A fitted model's guesses for materials that may not exist (not first-principles results):

ML-DD-RSH-CAM run on V7SbO20 (P4/n), Po on Sb's site (remark: further charges may be stable) finished: (+1/0) thermodynamic transition level above the valence band edge = 1.43 eV
ML-DD-RSH-CAM run on Y2SnS4 (C2/m), tin self-interstitial (remark: further charges may be stable) finished: (+1/0) thermodynamic transition level above the valence band edge = 1.33 eV
ML-r²SCAN with HSE06 band edges run on In7GaO12 (C2/c), interstitial Li (remark: further charges may be stable) finished: (+1/0) thermodynamic transition level above the valence band edge = 2.63 eV
ML-r²SCAN with HSE06 band edges run on TeSO6 (I-42m), fluorine-on-oxygen substitution (remark: further charges may be stable) finished: (+1/0) thermodynamic transition level above the valence band edge = 2.24 eV
ML-hybrid DFT (HSE06) run on HgCd2Te3 (Cc), interstitial Hg (remark: further charges may be stable) finished: (+1/0) thermodynamic transition level above the valence band edge = 0.95 eV
ML-r²SCAN with HSE06 band edges run on Ni2GeO4 (P4_322), germanium monovacancy (remark: further charges may be stable) finished: (+1/0) thermodynamic transition level above the valence band edge = 0.85 eV
ML-hybrid DFT (HSE06) run on SiO(NO3)2 (Fmmm), oxygen self-interstitial (remark: further charges may be stable) finished: (+1/0) thermodynamic transition level above the valence band edge = 1.08 eV
ML-hybrid DFT (HSE06) run on HgB4As4Se (R3m), lanthanum-on-mercury substitution (remark: further charges may be stable) finished: (+1/0) thermodynamic transition level above the valence band edge = 1.44 eV
ML-hybrid DFT (HSE06) run on CaNb2O6 (Fm-3m), niobium antisite on the calcium site (remark: further charges may be stable) finished: (+1/0) thermodynamic transition level above the valence band edge = 3.11 eV
ML-r²SCAN with HSE06 band edges run on C4H10BaN8O6 (P-1), oxygen self-interstitial (remark: further charges may be stable) finished: (+1/0) thermodynamic transition level above the valence band edge = 0.82 eV
ML-DD-RSH-CAM run on Pb10H6N2O4 (I-4), nitrogen monovacancy (remark: further charges may be stable) finished: (+1/0) thermodynamic transition level above the valence band edge = 1.64 eV
ML-DD-RSH-CAM run on Sr8SiGe3Se16 (Ama2), nitrogen-on-silicon substitution (remark: further charges may be stable) finished: (+1/0) thermodynamic transition level above the valence band edge = 1.52 eV